compound	space group	functional	interband ε2 (0.5 eV)
Sr$_{2}$SnAg$_{3}$Sb$_{4}$	P$\bar{4}$m2	ML-r2SCAN+rVV10	18.6
La$_{2}$PdZn$_{4}$Al$_{3}$	P$\bar{4}$m2	ML-DFT-r2SCAN	71
Ba$_{4}$Cu$_{3}$Au	Pmm2	ML-DFT-r2SCAN	42.6
As5Pt10Si16	F-43m	ML-DFT-r2SCAN	21.0
MoPt$_{3}$Rh$_{10}$	Cmc2$_{1}$	ML-DFT-r2SCAN	246
Sc$_{2}$AlPt$_{3}$	Imm2	ML-DFT-r2SCAN	49
YAl$_{3}$Ni$_{2}$	Cmmm	ML-DFT-r2SCAN	54
Ca$_{2}$Au$_{7}$Ge	P$\bar{4}$m2	ML-DFT-r2SCAN	89
Sc$_{10}$Ti$_{5}$Ge$_{20}$Pd$_{12}$Pt$_{8}$	P1	ML-DFT-r2SCAN	28.6
Y$_{6}$Ni$_{3}$Bi$_{2}$Sb$_{3}$Te$_{6}$	C2/m	ML-r2SCAN+rVV10	21.8
TePtTi	Pnma	ML-DFT-r2SCAN	30.7
Ga4RhAg	Cmmm	ML-DFT-r2SCAN	50
Hf$_{2}$Pd$_{9}$Al	P4/mmm	ML-DFT-r2SCAN	18.2
Sc$_{2}$Rh$_{6}$B	Fm$\bar{3}$m	ML-DFT-r2SCAN	46
Zr$_{2}$Ga	I4/mcm	ML-DFT-r2SCAN	59
Ba$_{2}$Ca$_{4}$Mg$_{5}$Pt	P6$_{3}$/mmc	ML-DFT-r2SCAN	89
As9I2	P21/m	ML-r2SCAN+rVV10	6.9
Ca$_{3}$YGa$_{8}$	P3m1	ML-DFT-r2SCAN	85
Sc$_{2}$Mg$_{2}$CuAgNi$_{2}$	P$\bar{4}$m2	ML-DFT-r2SCAN	83
La$_{36}$Sc$_{15}$Al$_{11}$Sn$_{4}$	P4/mmm	ML-DFT-r2SCAN	76
Fe$_{3}$CaCr$_{4}$	I4/mmm	ML-DFT-r2SCAN	41.9
Nd$_{2}$Be$_{17}$In$_{2}$Ir$_{7}$	P2	ML-DFT-r2SCAN	67
Nb$_{12}$Ag$_{3}$Pd	P2$_{1}$	ML-DFT-r2SCAN	145
Ca2CoZn4Ga3	P-4m2	ML-DFT-r2SCAN	69
Hf$_{3}$CoNi$_{2}$	P4/mmm	ML-DFT-r2SCAN	67
Rh$_{5}$PtAu$_{4}$	P4/mmm	ML-DFT-r2SCAN	150
Mg$_{5}$NiAu$_{4}$	P4/mmm	ML-DFT-r2SCAN	64
Y$_{6}$Ir$_{5}$Cu	Immm	ML-DFT-r2SCAN	99
La6Rh3Te	P21/m	ML-r2SCAN+rVV10	61
ScAuPb	P63/mmc	ML-DFT-r2SCAN	46
Y$_{2}$CoPdAl$_{4}$	Amm2	ML-DFT-r2SCAN	49
Ca3AgGa3	C2/m	ML-DFT-r2SCAN	56